Estimates for ideal, clean interfaces

ML-predicted r²SCAN+rVV10 gives Fm-3m K2PdCl6(111) on P63/mmc MoSe2(0001) an interfacial work of separation of 0.28 J m⁻². ML-predicted r²SCAN+rVV10 predicts that Fm-3m Rh(111) on Fddd RuGa2(001) (remark: this method failed a lab check: work of separation) has an interfacial work of separation of 4.71 J m⁻². ML-predicted r²SCAN+rVV10 gives ScGe2(021) deposited on Mn2Au(110) an interfacial work of separation of 2.28 J m⁻². ML-predicted r²SCAN+rVV10 predicts that Ti5Te4(100) deposited on Cs2GeF6(110) (remark: this method failed a lab check: work of separation) has an interfacial work of separation of 0.2 J m⁻². ML-predicted r²SCAN+rVV10 gives P-31c Ti6O(0001) on R-3m Bi(0001) an interfacial work of separation of 1.83 J m⁻². ML-predicted r²SCAN+rVV10 predicts that TiAl(101) on Ti-terminated Ti2SC(0001) (remark: this method has passed no lab check, and failed one on pairs that react) has an interfacial work of separation of 3.9 J m⁻². ML-predicted r²SCAN+rVV10 gives TaN(11-20) [P-6m2] deposited on MgNb2O6(100) (remark: this method failed a lab check: work of separation) an interfacial work of separation of 2.22 J m⁻². ML-predicted r²SCAN+rVV10 gives RbCaF3(100) deposited on AgGaSe2(101) an interfacial work of separation of 0.56 J m⁻². ML-predicted r²SCAN+rVV10 gives LaH2(111) deposited on SrMg2Bi2(0001) (remark: this method failed a lab check: work of separation) an interfacial work of separation of 1 J m⁻². ML-predicted r²SCAN+rVV10 gives Pd20Te7(11-20) deposited on LaRh(010) an interfacial work of separation of 2.32 J m⁻². ML-predicted r²SCAN+rVV10 predicts that Nb3B4(101) deposited on Sc2Si2O7(110) (remark: this method failed a lab check: work of separation) has an interfacial work of separation of 1.69 J m⁻². ML-predicted r²SCAN+rVV10 gives K(110) on HfC(110) (remark: this method has passed no lab check, and failed one on pairs that react) an interfacial work of separation of 1.17 J m⁻².